Properties predicted by machine learning for real and hypothetical materials (not first-principles results):

Ba3Ga3N5 (P-1) by ML-DFT-r2SCAN -> averaged LO-phonon energy E<sub>LO</sub> 45.8 meV